- Al2O15SY6 (P2_1, monoclinic): ML-r²SCAN electron effective mass 0.96 mₑ
- Se5Ho8Mn4O21 (I4/m): ML-r2SCAN+U electron effective mass 3.0 mₑ
- As6O25SnTi4 (Pna2_1, orthorhombic): ML-r2SCAN+rVV10 electron effective mass 11.4 mₑ
- H9C11BrNO2 (P2, monoclinic): ML-r2SCAN+rVV10 electron effective mass 6.9 mₑ
- Pb2CdNpO6 (P21/c): ML-r2SCAN+U electron effective mass 14.0 mₑ
- Br4Cs2Eu (I4/mmm, tetragonal): ML-r2SCAN+rVV10 electron effective mass 0.43 mₑ
- AuI3K (P2_1/c, monoclinic): ML-r2SCAN+rVV10 electron effective mass 0.37 mₑ
- AgBaCoF6 (Cmcm, orthorhombic): ML-r²SCAN electron effective mass 29 mₑ
- CeCsMnO3 (Cmcm, orthorhombic): ML-r2SCAN+rVV10 electron effective mass 0.77 mₑ
- Na10Cd8W4O25 (C2/c): ML-r²SCAN electron effective mass 0.56 mₑ
- CaLiMoN3 (C2/c, monoclinic): ML-r²SCAN electron effective mass 0.92 mₑ
- Cr5KSe8 (C2/m, monoclinic): ML-r2SCAN+rVV10 electron effective mass 1.51 mₑ
- Al22GdO34 (P-1, triclinic): ML-r²SCAN electron effective mass 1.31 mₑ
- CuO4Tc (Cmcm, orthorhombic): ML-r²SCAN electron effective mass 1.51 mₑ
- CaF6V (P-1, triclinic): ML-r2SCAN+U electron effective mass 15.2 mₑ
- FeNiSn2V2 (I-42d, tetragonal): ML-r²SCAN electron effective mass 1.01 mₑ
- ordered Ga0.75Al0.25Sb (P-43m, cubic): ML-r2SCAN+rVV10 electron effective mass 0.096 mₑ
- BaBrS (P2_1/c, monoclinic): ML-r²SCAN electron effective mass 1.36 mₑ
- AsO5Pu (C2/c, monoclinic): ML-HSE06 with spin-orbit coupling where it matters, over all directions electron effective mass 6.9 mₑ
- AsFr8P7Se4Te4 (P-1, triclinic): ML-r2SCAN+rVV10 electron effective mass 1.88 mₑ
- Mg2MnSe5Zn2 (I-4m2, tetragonal): ML-r2SCAN+rVV10 electron effective mass 0.217 mₑ
- Ra2CuO2Cl (R-3m): ML-r2SCAN+rVV10, without spin-orbit coupling, over all directions electron effective mass 0.74 mₑ
- Cl3I2NaPd2Te2 (P-1, triclinic), carriers: electrons: ML-HSE06 with spin-orbit coupling where it matters, over all directions electron effective mass 0.55 mₑ
- AtCl4Rb5 (I4/m, tetragonal): ML-r2SCAN+rVV10 electron effective mass 0.39 mₑ